Compound; Symmetry; Theory; Lowest photon energy with direct absorption coefficient α_dir ≥ 10 μm⁻¹ [eV]
rhombohedral Cs2SrV2O7; R-3m, no. 166; ML-r2SCAN shifted to the HSE06 gap; 5.39
Mg5Al6O14; R3; ML-r2SCAN shifted to the HSE06 gap; 7.87
monoclinic Pm3YTe6; P2_1/c, no. 14; ML-r2SCAN+rVV10 shifted to the HSE06 gap; 2.26
orthorhombic LiTl2SrBr5; Cmc2_1, no. 36; ML-r2SCAN+rVV10 shifted to the HSE06 gap; 4.59
trigonal RbKPuF6; P-31c, no. 163; ML-r2SCAN shifted to the HSE06 gap; 7.63
triclinic FrK4Si2I2ClO13; P1, no. 1; ML-r2SCAN+rVV10 shifted to the HSE06 gap; 5.51
orthorhombic NaCaPO4 (sodium calcium orthophosphate); Cmcm, no. 63; ML-r2SCAN shifted to the HSE06 gap; 8.45
monoclinic NaBaYSi2O7; P2_1/c, no. 14; ML-r2SCAN shifted to the HSE06 gap; 7.62
LaSiN7; P212121; ML-r2SCAN shifted to the HSE06 gap; 4.28
orthorhombic Ni2Mo3O12; Pbcn, no. 60; ML-r2SCAN+U shifted to the HSE06 gap; 3.00
triclinic C6H16Cl2Ir2Pb; P-1, no. 2; ML-r2SCAN+rVV10 shifted to the HSE06 gap; 4.11
orthorhombic Ba2CdS3; Pnma, no. 62; ML-r2SCAN+rVV10 shifted to the HSE06 gap; 3.90
trigonal LiInUCl6; P-31c, no. 163; ML-r2SCAN+U+rVV10 shifted to the HSE06 gap; 3.78
monoclinic K2ThO3; C2/m, no. 12; ML-r2SCAN shifted to the HSE06 gap; 6.16
Cs3Na5Cl8; R-3m; ML-r2SCAN+rVV10 shifted to the HSE06 gap; 7.11
orthorhombic K3Li2Mg5Br15; Cmcm, no. 63; ML-r2SCAN+rVV10 shifted to the HSE06 gap; 6.20
orthorhombic InSiS; Imm2, no. 44; ML-r2SCAN+rVV10 shifted to the HSE06 gap; 2.58
La2Si2O7; C2/m; ML-r2SCAN+rVV10 shifted to the HSE06 gap; 7.18
monoclinic KGeBrF2; P2_1/m, no. 11; ML-r2SCAN shifted to the HSE06 gap; 4.63
trigonal CsGdVBr6; P312, no. 149; ML-r2SCAN+U+rVV10 shifted to the HSE06 gap; 5.45
triclinic KRbWBr6; P-1, no. 2; ML-r2SCAN+U+rVV10 shifted to the HSE06 gap; 2.43
triclinic RbAg2FeBr8; P-1, no. 2; ML-r2SCAN+rVV10 shifted to the HSE06 gap; 1.00
triclinic TlLi2CeCl8; P-1, no. 2; ML-r2SCAN+rVV10 shifted to the HSE06 gap; 3.15
tetragonal AgRbPbCl4; I4mm, no. 107; ML-r2SCAN+rVV10 shifted to the HSE06 gap; 4.10
cubic Pt2Ga2O7; Fd-3m, no. 227; ML-r2SCAN shifted to the HSE06 gap; 4.44
orthorhombic Cs2UO2Cl4 (caesium uranyl chloride); P2_12_12, no. 18; ML-r2SCAN shifted to the HSE06 gap+SOC; 4.56
monoclinic K2Sc2PaTe6; C2/m, no. 12; ML-r2SCAN+rVV10 shifted to the HSE06 gap; 2.89
monoclinic Zr(Se2O5)(SeO4); Cc, no. 9; ML-r2SCAN shifted to the HSE06 gap; 5.33
monoclinic RbK5H6; C2/m, no. 12; ML-r2SCAN shifted to the HSE06 gap; 4.63
monoclinic CaPd4O8; C2/m, no. 12; ML-r2SCAN+U shifted to the HSE06 gap; 2.58
tetragonal MnMoRuO6; P4_2nm, no. 102; ML-r2SCAN+U shifted to the HSE06 gap; 1.55
monoclinic Cr12InTeRhO23; P2_1/c, no. 14; ML-r2SCAN+U shifted to the HSE06 gap; 1.86